The numbers that follow are not calculations or measurements: all are machine-learned estimates of what the specified method would give. Some random noise has been added.

For C on the Si sublattice at the Si(001) face beneath a layer of amorphous Lu0.8Ti0.2O1.6 (remark: an idealized interface; a learned potential made the glass), the best-site segregation energy (interface minus semiconductor interior) expected from estimated r2SCAN is -0.98 eV.
When the amorphous Hf2La2O7/Si(001) heterointerface hosting a single S interstitial (remark: an idealized interface; a learned potential made the glass) is treated with estimated r2SCAN, the segregation energy (final minus initial energy as the dopant leaves the semiconductor interior for the best interface site) is -3.1 eV.
For the bulk-to-interface transfer energy (dopant energy at the best interface site minus that in the semiconductor) for the As_Ge substitutional defect located at the Ge(001)/Zr boundary (remark: an idealized interface), the estimated r2SCAN value is -1.4 eV.
Q: What is the estimated r2SCAN segregation energy (final minus initial energy as the dopant leaves the semiconductor interior for the best interface site) for a single Fe interstitial at the plane of contact between Sc5Si3 (Mn5Si3 type) and Si(111) (remark: an idealized interface)? A: -2.73 eV.
For a system consisting of In substituting for Si at the interface that Si(001) forms with amorphous Y0.6B0.4O1.5 (remark: an idealized interface; a learned potential made the glass), the estimated r2SCAN best-site segregation energy (interface minus semiconductor interior) is -0.4 eV.
The dopant segregation energy (best interface site relative to the semiconductor interior, negative if the interface is preferred) obtained with estimated r2SCAN for substitutional B on the Si site at the NiGe/SiGe(001) interface (remark: an idealized interface) is 0.5 eV.
We report the estimated r2SCAN segregation energy (dopant energy at the best interface site minus that inside the semiconductor) for Ta at an interstitial site in the interfacial region of HfN/Si(110) (remark: an idealized interface) as -2.0 eV.
Based on estimated r2SCAN, the interfacial segregation energy for a single Mg atom replacing Si at an interface site in the Gd5Si3/Si(111) stack (remark: an idealized interface) is estimated at -2.3 eV.
Modelling substitutional B placed at the Y5Ge3 (Mn5Si3 type)-on-Si(001) interface (remark: an idealized interface) with estimated r2SCAN, one finds that the segregation energy (negative when the best interface site is more stable than a site inside the semiconductor) is -0.6 eV.
The short answer is that the estimated r2SCAN segregation energy (negative when the best interface site is more stable than a site inside the semiconductor) for a single Ni interstitial at the plane of contact between amorphous Hf0.7Al0.3O1.59N0.18 and SiGe(001) (remark: an idealized interface; a learned potential made the glass) is about 0.1 eV.
The table lists the estimated r2SCAN bulk-to-interface transfer energy (dopant energy at the best interface site minus that in the semiconductor) for interstitial Ta placed at the NiGe (MnP type)-on-Si(001) interface (remark: an idealized interface) as -2.3 eV.
Estimated r2SCAN segregation energy per atom (most stable interface position minus a position inside the semiconductor) for the O_i defect at the plane of contact between La (fcc) and Si(001) (remark: an idealized interface): -2.9 eV.
This section concerns Ca5Ge3 (relaxed from COD 1525750) on SiGe(001) with a single Cr interstitial at the interface (remark: an idealized interface), whose interfacial dopant segregation energy in estimated r2SCAN is -0.7 eV.
The estimated r2SCAN prediction for the minimum segregation energy (interface minus semiconductor interior, at the most favourable site) of S occupying one Si site at the interface that Si(110) forms with BaGe6 (remark: an idealized interface) is -1.69 eV.
